Neural-network predictions for possibly hypothetical materials (not first-principles results)

[ML-r2SCAN meta-GGA] hexagonal ZrNbGa in P6₃/mmc, no. 194: bulk resistivity at room temperature = 24.8 micro-ohm cm
[ML-r2SCAN meta-GGA] hexagonal NaTa₂N₃ in P6₃/mmc, no. 194: bulk resistivity at room temperature = 97 micro-ohm cm
[ML-r2SCAN meta-GGA] Sc5Se2O2 in Immm: bulk resistivity at room temperature = 110 micro-ohm cm
[ML-r2SCAN meta-GGA] rhombohedral Sc₅Ta₂Mo₂N₉ in R3̄, no. 148: bulk resistivity at room temperature = 77 micro-ohm cm
[ML-GGA-PBEsol] monoclinic ZrIrAl in Pc, no. 7: bulk resistivity at room temperature = 95 micro-ohm cm
[ML-r2SCAN meta-GGA] monoclinic Sc₂RhGe₂ in C2/m, no. 12: bulk resistivity at room temperature = 66 micro-ohm cm
[ML-r2SCAN meta-GGA] cubic Sc₂NiGa in Fm3̄m, no. 225: bulk resistivity at room temperature = 26.4 micro-ohm cm
[ML-r2SCAN meta-GGA] orthorhombic Sr₃TiV₄Ni₆ in Pmmn, no. 59: bulk resistivity at room temperature = 79 micro-ohm cm
[ML-PBEsol+SOC] Er2ScRe3Si6Pt2 in I4/mmm: bulk resistivity at room temperature = 73 micro-ohm cm
[ML-GGA-PBEsol] orthorhombic U₄TaNb in C222₁, no. 20: bulk resistivity at room temperature = 73 micro-ohm cm
[ML-r2SCAN meta-GGA] Er3MgAu4 in Im-3m: bulk resistivity at room temperature = 30.7 micro-ohm cm
[ML-r2SCAN meta-GGA] orthorhombic Ca₃Sc₂Ga₆Ni₈ in Fdd2, no. 43: bulk resistivity at room temperature = 55 micro-ohm cm
[ML-r2SCAN meta-GGA] orthorhombic Zr₃₈Al₁₂CoN₂₆ in Ima2, no. 46: bulk resistivity at room temperature = 83 micro-ohm cm
[ML-r2SCAN meta-GGA] tetragonal CrPd₁₂Al₃ in P4/mmm, no. 123: bulk resistivity at room temperature = 39.7 micro-ohm cm
[ML-r2SCAN meta-GGA] SrCa3Mg2Pt6 in Amm2: bulk resistivity at room temperature = 15.3 micro-ohm cm
[ML-PBEsol+SOC] orthorhombic HfTe₂ in Fdd2, no. 43: bulk resistivity at room temperature = 73 micro-ohm cm